Machine-learning estimates, not calculations

monoclinic hafnia (P2₁/c, no. 14), complex formed by a Sn substitutional on Hf and a vanadium interstitial defect
functional: ML-estimated DFT-HSE06
pair binding energy for Sn_Hf[2−] + vanadiumᵢ[−] ⇌ (Sn_Hf-vanadiumᵢ)[3−] (positive means attraction): 0.21 eV

2H-tungsten disulphide (P6₃/mmc, no. 194), Ta_W-Y_W
functional: estimated DFT-HSE06
pair binding energy for Ta_W[−] + Y_W[0] ⇌ (Ta_W-Y_W)[−] (positive means attraction): 0.13 eV

alpha-aluminum oxide, Ga_Al-W_Al
functional: ML-estimated DFT-HSE06
pair binding energy for neutral pair from neutral constituents (positive means attraction): -0.01 eV

α-quartz silicon dioxide (P3₂21, no. 154), Kᵢ-Oᵢ
functional: ML-predicted DFT-HSE06
pair binding energy for Kᵢ[+] + Oᵢ[2−] ⇌ (Kᵢ-Oᵢ)[−] (positive means attraction): 3.01 eV

rutile stannic oxide, Ca_Sn-S_O
functional: ML-predicted DFT-HSE06
pair binding energy for Ca_Sn[0] + S_O[4+] ⇌ (Ca_Sn-S_O)[4+] (positive means attraction): 4.8 eV

gallium antimonide, Ag_Ga-Zn_Ga
functional: ML-predicted DFT-HSE06
pair binding energy for Fermi level at the valence band maximum (positive means attraction): 0.12 eV

beta-silicon nitride, V_N-V_Si
functional: estimated DFT-HSE06
pair binding energy for V_N[0] + V_Si[2−] ⇌ (V_N-V_Si)[2−] (positive means attraction): 4.39 eV

C (Fd-3m), Ga on C's site next to interstitial Cu
functional: estimated DFT-HSE06
pair binding energy for Ga_C[−] + Cuᵢ[0] ⇌ (Ga_C-Cuᵢ)[−] (positive means attraction): 0.34 eV